formula & space group & case & method & result \\
\hline
ZnCaGe$_{2}$N$_{4}$ & I$\bar{4}$, #82 & - & ML-r2SCAN meta-GGA & m$_{h}$* 1.6 m_e \\
TiCuO$_{3}$ & P$\bar{1}$, #2 & - & ML-r2SCAN meta-GGA & m$_{h}$* 5 m_e \\
C$_{12}$H$_{18}$ClN & P2$_{1}$, #4 & - & ML-r2SCAN+rVV10 & m$_{h}$* 10 m_e \\
In4Ag4Te3Se3S2 & P21/m & - & ML-HSE06 with spin-orbit coupling where it matters, averaged at 300 K, over all directions & avg. m$_{h}$* at the HSE06 level 0.6 m_e \\
RhLi$_{4}$SiO$_{6}$ & C2, #5 & - & ML-r2SCAN meta-GGA & m$_{h}$* 4 m_e \\
BaBi2CoO2(PO4)2 & P21/c & - & ML-r2SCAN+U & m$_{h}$* 14 m_e \\
cesium lanthanum tin bromide (CsLaSnBr6) & P312 & - & ML-r2SCAN+rVV10 & m$_{h}$* 12 m_e \\
Ag$_{2}$Cu$_{4}$Na$_{6}$S$_{21}$ & Pnma, #62 & - & ML-r2SCAN meta-GGA & m$_{h}$* 3 m_e \\
PbBaRb$_{2}$Sb$_{2}$ & P$\bar{1}$, #2 & - & ML-r2SCAN, without spin-orbit coupling, averaged at 300 K, over all directions & average hole effective mass 1.1 m_e \\
TiSc$_{2}$K$_{2}$Se$_{6}$ & C2/m, #12 & - & ML-r2SCAN meta-GGA & m$_{h}$* 0.5 m_e \\
Sc2SiSe5 & Fddd & - & ML-r2SCAN+rVV10 & m$_{h}$* 0.9 m_e \\
Mg$_{2}$Sb$_{2}$Te$_{7}$ & C2/m, #12 & - & an ML model of a calculation of effective masses (r2SCAN on HSE06's structure, without spin-orbit coupling) & average hole effective mass 0.5 m_e \\
Pb$_{3}$SrF$_{8}$ & I4/mmm, #139 & - & ML-r2SCAN meta-GGA & m$_{h}$* 4 m_e \\
Ba2GdO3F & P4/nmm & - & ML-r2SCAN meta-GGA & m$_{h}$* 1.9 m_e \\
LiTeF5 & Cc & - & ML-r2SCAN meta-GGA & m$_{h}$* 8 m_e \\
Pu$_{2}$YNa$_{3}$Se$_{6}$ & C2/m, #12 & - & ML-HSE06 with spin-orbit coupling where it matters, averaged at 300 K & avg. m$_{h}$* at the HSE06 level 2.6 m_e \\
Ag$_{3}$Ga$_{2}$InCd$_{3}$S$_{9}$ & Cc, #9 & carriers: holes & ML-HSE06 with spin-orbit coupling where it matters, averaged at 300 K, over all directions & avg. m$_{h}$* at the HSE06 level 1.1 m_e \\
AlCsF$_{4}$ & Cmcm, #63 & - & ML-r2SCAN meta-GGA & m$_{h}$* 7 m_e \\
SrAlSi5O2N7 & P1 & - & ML-r2SCAN+rVV10 & m$_{h}$* 2.2 m_e \\
LiGeON & Pca21 & - & ML-r2SCAN meta-GGA & m$_{h}$* 2.5 m_e \\
Zn(BH4)2 & I4_122 & - & ML-r2SCAN meta-GGA & m$_{h}$* 1.5 m_e \\
Mn$_{5}$GeO$_{8}$ & P$\bar{3}$m1, #164 & - & ML-r2SCAN+U & m$_{h}$* 3 m_e \\
K2SnCl5F & I4mm & - & ML-r2SCAN+rVV10 & m$_{h}$* 1.8 m_e \\
H$_{35}$C$_{30}$S$_{3}$N$_{9}$ & P3$_{1}$12, #151 & - & ML-r2SCAN+rVV10 & m$_{h}$* 13 m_e \\
BeZnSO & I4/mmm & - & ML-r2SCAN meta-GGA & m$_{h}$* 0.8 m_e \\
Al$_{2}$InO$_{4}$F & Pmn2$_{1}$, #31 & - & ML-r2SCAN meta-GGA & m$_{h}$* 3 m_e \\
RhNS & P2/c, #13 & - & ML-r2SCAN meta-GGA & m$_{h}$* 0.7 m_e \\
Bi$_{3}$GdO$_{6}$ & C2/c, #15 & - & ML-r2SCAN meta-GGA & m$_{h}$* 2.9 m_e \\
ReScTh$_{3}$Rb$_{2}$N$_{10}$ & R$\bar{3}$, #148 & - & ML-r2SCAN meta-GGA & m$_{h}$* 4 m_e \\
C$_{18}$H$_{18}$As$_{4}$Br$_{6}$ & P1, #1 & - & ML-r2SCAN+rVV10 & m$_{h}$* 4 m_e \\
In$_{2}$YNaCl$_{6}$ & R3, #146 & - & ML-r2SCAN+rVV10 & m$_{h}$* 3 m_e \\
BAlPtO$_{5}$ & C2/c, #15 & - & ML-r2SCAN meta-GGA & m$_{h}$* 1.7 m_e \\